Rough figures, taken from calculations and perturbed at random

| crystal | case | method | remark | binding energy evaluated at the host's own trapped hole's level [eV] |
|---|---|---|---|---|
| monoclinic HfO2 | Sn-on-Hf substitution with Al occupying one Hf site as its nearest neighbour | approximate HSE06 | the host may rearrange around Al_Hf–Sn_Hf(+1); the host may rearrange around Al_Hf(+1) | 0.27 |